ML estimates for known or invented materials (not calculations)

Formula	Symmetry	Method	Conduction-band effective mass [m₀]
C9H3N3	C2/c	ML-r2SCAN	3
BaSbTe3	P212121	ML-r2SCAN	0.3
La2MgZn2Ga2S9	Fm-3	ML-r2SCAN	0.4
intermetallic MoTiRh2Bi2	Pm	ML-r2SCAN	0.5
neodymium zinc aluminum oxide Nd3ZnAlO7	P1	ML-r2SCAN	0.6
Ba2SiTe4	Ama2	ML-r²SCAN+rVV10	0.4
copper tantalum oxide CuTa3O8	R3m	ML-HSE06 with spin-orbit coupling where it matters, over all directions	1.4
As4H9NO3	Pmmn	ML-r²SCAN+rVV10	1.0
CrSnTaO6	P-31c	ML-r²SCAN+U	1.1
ordered Na0.75K0.25Se	Immm	ML-r²SCAN+rVV10	0.4
ordered Ba0.5Sr0.5AgP	P-3m1	ML-r²SCAN+rVV10	0.7
K3SiTe3	C2/m	ML-r²SCAN+rVV10	0.6